According to ML-DFT-r2SCAN, the (11-26) surface of FrZnF3 (space group P63/mmc) has a valence band maximum below the vacuum level of 6.38 eV.
At the ML-r²SCAN with HSE06 band edges level, ScNiSi/SiGe(100) (remark: this method failed a lab check) shows a Schottky barrier to the conduction band of 0.44 eV.
At the ML-r²SCAN+rVV10 level, CuPd(110) on LiCl(001) (rock salt structure) (remark: this method failed a lab check) shows an interface separation energy of 0.55 J/m².
At the ML-r²SCAN+rVV10 level, C16H4F10P4 (space group P-1) shows an electron effective mass of 3.3 m₀.
According to an ML model of a dielectric-dependent hybrid+SOC, PbSnO3/Ba0.5Ca0.5HfO3 on LaInO3(001) (remark: this method failed a lab check) has a valence band offset of PbSnO3 with respect to Ba0.5Ca0.5HfO3 of 0.84 eV.
According to ML-r²SCAN on a learned potential's paths, iron vacancy migration in Dy2InGa3FeN7 (space group Cc) (ion charge: 3, path: the easiest) has a migration barrier Em of 2.23 eV.
At the ML-r²SCAN+rVV10 level, cubic BaSnO3(110) grown on rhombohedral KSmS2(10-14) (remark: this method failed a lab check) shows a work of separation per unit area of 0.88 J/m².
At the ML-r²SCAN+U level, SmCuNiAs2 (space group P3m1) shows a bulk modulus of 105 GPa.
According to ML-DFT-r2SCAN, Ca6Pt5Ag (space group Cmmm) has a plasma frequency of 4.15 eV.
According to ML-DFT-r2SCAN, Y3Ni4In2 (space group I4/m) has a shear modulus G of 29.8 GPa.
According to ML-DFT-HSE06, Cs2ZnPo2 (space group P2/c) has a predicted energy gap of 2.05 eV.
According to ML-DFT-HSE06, SrZr2O5 (space group Pbcn) has a predicted energy gap of 5.65 eV.
According to ML-r²SCAN+U+rVV10, PdTiO2F4 (space group P21) has a predicted energy gap of 1.09 eV.
At the ML-r²SCAN+rVV10 level, Ru(0001) bonded to CaF2(111) (fluorite structure) (remark: this method failed a lab check) shows an interface separation energy of 0.56 J/m².
At the ML-r²SCAN+rVV10 level, LiUCl6 (space group C2/m) shows a predicted energy gap of 1.70 eV.
According to ML-r²SCAN+rVV10 with HSE06 band edges, 1L HfSe2 supported on NiSi2(110) (remark: this method failed a lab check) has a Schottky barrier to the conduction band of 0.30 eV.
At the ML-DFT-PBEsol level, the (10-10) surface of ScN (space group P-6m2) shows a surface energy per unit area of 1.46 J/m².
At the ML-DFT-PBEsol level, Co12Pd4N3 (space group I4/mmm) shows a shear modulus G of 96 GPa.
At the ML-r²SCAN+rVV10 with HSE06 band edges level, the hexagonal Ti2AlC(0001)/orthorhombic Ag2SO4(001) interface (remark: this method failed a lab check) shows a Schottky barrier to the conduction band of 0.46 eV.
According to ML-DFT-r2SCAN, Na2Mg3Pb2 (space group Ibam) has a shear modulus G of 16.4 GPa.
At the ML-DFT-r2SCAN level, Co2Cu3Si (space group Fd-3m) shows an αV/3 at room temperature of 13.3 ×10⁻⁶ K⁻¹.
According to ML-DFT-r2SCAN, Hf4MnTc3MoC6 (space group Cmmm) has a shear modulus G of 158 GPa.
At the ML-r²SCAN+rVV10 level, CoAl(110) bonded to Zr-terminated CaZrO3(010) (orthorhombic perovskite structure) (remark: this method failed a lab check) shows an interface separation energy of 1.46 J/m².
According to ML-r²SCAN+rVV10 with HSE06 band edges, the orthorhombic MoP2(010)/rhombohedral GaGeTe(0001) interface (remark: this method failed a lab check) has a Schottky barrier to the conduction band of 0.67 eV.